Estimated by a model fitted to DFT

According to ML-predicted HSE, the C-Na pair (C$_{\mathrm{Ga}}$–Na$_{\mathrm{Ga}}$) in β-Ga$_2$O$_3$ has a binding energy (positive if they attract) (between neutral defects) of 4.65 eV.
According to ML-estimated HSE, the Ga-La pair (Ga$_{\mathrm{Mg}}$–La$_{\mathrm{Mg}}$) in MgO has a binding energy (positive if they attract) (Ga_Mg(-1) + La_Mg(+1) → Ga_Mg–La_Mg(0)) of 0.73 eV.